ML estimates (not first-principles results)

β-Al0.75Ga1.25O3/β-Al0.5In0.5GaO3 on β-Al1.25Ga0.75O3(010) by an ML model of a dielectric-dependent hybrid with spin–orbit coupling (remark: this method failed a lab check) → conduction band offset E_c(second layer) − E_c(first layer) -1.05 eV
K0.5Ag0.5SbO3/KNbO3 on SrSnO3(001) by an ML model of a dielectric-dependent hybrid with spin–orbit coupling (remark: this method failed a lab check) → conduction band offset E_c(second layer) − E_c(first layer) 1.38 eV
strontium titanate/BaxCa1−xTiO3 (x = 0.5) heterostructure, strained to BaTiO3 (001) by an ML model of a dielectric-dependent hybrid with spin–orbit coupling (remark: this method failed a lab check) → conduction band offset E_c(second layer) − E_c(first layer) -0.13 eV
BaxPb1−xTiO3 (x = 0.5)/KTaxNb1−xO3 (x = 0.5) heterostructure, strained to K0.5Na0.5Nb0.5Sb0.5O3 (001) by an ML model of a dielectric-dependent hybrid with spin–orbit coupling (remark: this method failed a lab check) → conduction band offset E_c(second layer) − E_c(first layer) -0.17 eV
bismuth scandate/lanthanum indate heterostructure, strained to La0.5Y0.5Al0.25Sc0.75O3 (001) by an ML model of a dielectric-dependent hybrid with spin–orbit coupling (remark: this method failed a lab check) → conduction band offset E_c(second layer) − E_c(first layer) 0.73 eV
β-AlIn0.5Sc0.5O3/β-Al0.25Ga1.75O3 on β-Ga2O3(010) by an ML model of a dielectric-dependent hybrid with spin–orbit coupling (remark: this method failed a lab check) → conduction band offset E_c(second layer) − E_c(first layer) -0.63 eV
YGaxLu1−xO3 (x = 0.25)/LaAlxLu1−xO3 (x = 0.75) heterostructure, strained to PbTiO3 (001) by an ML model of a dielectric-dependent hybrid with spin–orbit coupling (remark: this method failed a lab check) → conduction band offset E_c(second layer) − E_c(first layer) -0.10 eV
SrxPb1−xHfO3 (x = 0.5)/LaxBi1−xScO3 (x = 0.5) heterostructure, strained to SrZr0.5Hf0.5O3 (001) by an ML model of a dielectric-dependent hybrid with spin–orbit coupling (remark: this method failed a lab check) → conduction band offset E_c(second layer) − E_c(first layer) -0.53 eV
KTaxSb1−xO3 (x = 0.25)/BaxPb1−xTiO3 (x = 0.5) heterostructure, strained to KTa0.75Sb0.25O3 (001) by an ML model of a dielectric-dependent hybrid with spin–orbit coupling (remark: this method failed a lab check) → conduction band offset E_c(second layer) − E_c(first layer) 0.94 eV
BaZr0.25Ti0.75O3/Ba0.5Sr0.5ZrO3 on LaYO3(001) by an ML model of a dielectric-dependent hybrid with spin–orbit coupling (remark: this method failed a lab check) → conduction band offset E_c(second layer) − E_c(first layer) 1.75 eV
β-AlxIn1−xGaO3 (x = 0.75)/β-(AlxGa1−x)2O3 (x = 0.625) heterostructure, strained to β-Al0.5In0.25Ga1.25O3 (010) by an ML model of a dielectric-dependent hybrid with spin–orbit coupling (remark: this method failed a lab check) → conduction band offset E_c(second layer) − E_c(first layer) 0.75 eV
lanthanum gallate/CaSnxGe1−xO3 (x = 0.5) heterostructure, strained to CaTiO3 (001) by an ML model of a dielectric-dependent hybrid with spin–orbit coupling (remark: this method failed a lab check) → conduction band offset E_c(second layer) − E_c(first layer) -1.43 eV
β-Al1.25In0.25Ga0.5O3/β-Al0.5Ga1.5O3 on β-Al0.25Ga1.75O3(−201) by an ML model of a dielectric-dependent hybrid with spin–orbit coupling (remark: this method failed a lab check) → conduction band offset E_c(second layer) − E_c(first layer) -0.43 eV
strontium germanate/strontium titanate heterostructure, strained to PbTiO3 (001) by an ML model of a dielectric-dependent hybrid with spin–orbit coupling (remark: this method failed a lab check) → conduction band offset E_c(second layer) − E_c(first layer) 1.40 eV
LaxY1−xScO3 (x = 0.5)/lead hafnate heterostructure, strained to Ba0.5Pb0.5Hf0.75Sn0.25O3 (001) by an ML model of a dielectric-dependent hybrid with spin–orbit coupling (remark: this method failed a lab check) → conduction band offset E_c(second layer) − E_c(first layer) -1.78 eV
Ba0.5Sr0.5Hf0.25Ti0.75O3/LaAl0.75Y0.25O3 on PrScO3(001) by an ML model of a dielectric-dependent hybrid with spin–orbit coupling (remark: this method failed a lab check) → conduction band offset E_c(second layer) − E_c(first layer) 2.57 eV